Properties predicted by machine learning for materials that may not exist:

With ML-r²SCAN, we obtain for a (001)-oriented triclinic Ba4Nb2AlInO12 surface (P-1) a surface energy of 1.1 J/m2.
With ML-HSE06, we obtain for a (101)-oriented tetragonal Pr2Ti2O5S2 surface (I4/mmm) (from the bulk band edges) (remark: 4f levels left out) an ionization potential of 5.6 eV.
Calculations on Mg2Fe6Ge4P3 (I-42d) with ML-r²SCAN yield a plasma frequency of 1.2 eV.
With ML-r²SCAN, we obtain for HfSnGeO6 (P42nm) a predicted band gap of 3.0 eV.
Calculations on Ra3Y4O9 (R32) with ML-r²SCAN yield a predicted band gap of 3.7 eV.
Calculations on LaCo2AlO5 (P4/n) with ML-r2SCAN+U yield a hole mass of 8 m_e.
Calculations on orthorhombic HgZnBeTe3 (C2221) with ML-r2SCAN and r2SCAN+rVV10 yield a static dielectric constant of 12.
With ML-r²SCAN, we obtain for the (11-20) surface of MgZn7O8 (P3m1) a surface energy of 1.2 J/m2.
Calculations on triclinic MoGaO2 (P1) with ML-r2SCAN+rVV10 yield a formation energy of -1.6 eV/atom.
Calculations on orthorhombic Zr7Al2Zn13Pd2 (Pmmn) with ML-r²SCAN yield a plasma frequency of 2.4 eV.
Calculations on triclinic Li7W5O16 (P-1) with ML-r2SCAN+U and HSE06 yield an electronic permittivity of 4.5.
With ML-r²SCAN, we obtain for the interface between Re and SiO2 (remark: a learned potential made the glass; this method failed a lab check) an effective work function of 4.3 eV.
Calculations on Fm-3m NaBr(100) on I-43d Bi4Si3O12(100), fit 2 with ML-r2SCAN+rVV10 with HSE06 band edges yield a valence offset (film less substrate) of 0.5 eV.
With ML-r2SCAN+rVV10 with HSE06 band edges, we obtain for L12 VRh3 (110) deposited on tetragonal Ba2PbO4 (001) (remark: this method failed a lab check) an electron barrier of -0.3 eV.
Calculations on a (11-20)-oriented rhombohedral CsPO3 surface (R3m) (from the bulk band edges) with ML-r²SCAN yield an ionization potential of 6.9 eV.
With ML-r²SCAN, we obtain for orthorhombic PaTi10Al2Ir12 (Immm) a shear modulus of 99 GPa.
With ML-r2SCAN with HSE06's shift, we obtain for Se0.68Sb0.17Ge0.15 glass (remark: a learned potential made the glass; this method failed a lab check) a predicted Tauc gap of 1.6 eV.
With an ML model of a dielectric-dependent hybrid with spin–orbit coupling, we obtain for LaGa0.75Sc0.25O3/KTa0.75Nb0.25O3 on SrZr0.5Ti0.5O3(001) (remark: this method failed a lab check) an electron barrier from the first layer into the second of -2.9 eV.
With ML-r²SCAN, we obtain for the (100) surface of NdSb3Te2O13 (Cmcm) (from the bulk band edges) (remark: 4f levels left out) an ionization potential of 7.2 eV.
With ML-r2SCAN+U, we obtain for a (100)-oriented monoclinic Mg2Mn3O8 surface (C2/m) (from the bulk band edges) an ionization potential of 5.8 eV.
With ML-r2SCAN+rVV10, we obtain for orthorhombic K3Th2TlPb3Se6S3 (Imm2) an electron effective mass of 0.5 m_e.
Calculations on cubic Sc6Os6AuGa16 (Fm-3m) with ML-r²SCAN yield a predicted band gap of 0.0 eV.
With ML-r²SCAN, we obtain for cubic Zr2Ru6B (Fm-3m) a predicted band gap of 0.0 eV.
Calculations on monoclinic Ni4Pd4CuCd (Pm) with ML-r²SCAN yield a formation energy of 0.0 eV/atom.
With ML-HSE06, we obtain for an antimony dopant on a tellurium site in hexagonal ZnTe (P63mc) (remark: further charges may be stable) a transition level above valence band (0/-1) of 0.2 eV.
With ML-r²SCAN, we obtain for Rh3Co5 (R-3m) a shear modulus of 105 GPa.
Calculations on Zr2BeGe (P21/m) with ML-r²SCAN yield a predicted band gap of 0.0 eV.
With ML-r2SCAN and r2SCAN+rVV10, we obtain for tetragonal MgBe4S5 (I-4) a static dielectric constant of 7.
With ML-r2SCAN+rVV10, we obtain for Pd (100)/1L GeSe a unrelaxed work of separation of 2.9 J/m².
With ML-r2SCAN+rVV10, we obtain for amorphous Zn87La8Hf5 oxide (remark: a learned potential made the glass) a density of 6.0 g/cm³.
Calculations on rhombohedral LiSc3Cl8 (R-3m) with ML-r2SCAN+rVV10 yield a shear modulus of 14 GPa.
Calculations on amorphous Sb45Ge32Se23 with ML-r2SCAN with HSE06's shift (remark: a learned potential made the glass; this method failed a lab check) yield a predicted Tauc gap of 0.3 eV.